Estimates, from a fitted model

For each compound: ML-estimated band gap E_g [eV]; ML-estimated melting point [kelvin]
Cr2BaGeSe6, 1.11, 1319
RbBaBr0.63Cl2.37, 7.16, 1018
BaZrS0.55Se2.45, 1.36, 1678
NbGeTe3, 0.25, 1146
K2Na2Ge3NiO9, 3.94, 1305
Li1.7K0.3RuO3 (lithium potassium ruthenium oxide) [P21/m, #11], 0.26, 1223
LiBaAsS3.6O0.4, 2.78, 1065
Fe2O2.7F0.3, 2.17, 1650
CsZn2BI2O3, 5.37, 1060
Li3PrSb2, 0.53, 1442
MgZn3Te3.6Se0.4, 2.38, 1372
CK5.52Rb0.48BF4N3, 4.52, 906
InBiTeO6, 3.23, 1515
Cu3TaS3.94Se0.06, 2.79, 1387
Co2InTaS6 (cobalt indium tantalum sulfide), 0.80, 1379
Pd0.8Cu0.2F3 (palladium copper fluoride), 1.50, 668
Li2CoSi3S8, 2.58, 1086
Na3La9Ag4Ge3S23, 2.48, 1410
MnPS, 1.04, 1272
Al0.09In0.91P, 1.57, 1272
Re3P7 (rhenium phosphide), 0.61, 1933
MgC4N6, 5.66, 568
SrO0.6S0.4, 4.28, 2301
Ba2Sb2S0.25Se4.75, 1.36, 1112
Ba6Os1.88Ru0.12ON6, 0.41, 1400
Ba9B2C4Cl8, 1.63, 1175
K3MoO4F, 4.66, 1059
KScTe2, 1.67, 1449
Li0.92Ag0.08F, 7.17, 901
Ba2Ti4S9F2, 1.17, 1432
CaO3Pb, 2.32, 1709
BrCrS0.9Te0.1, 1.32, 1106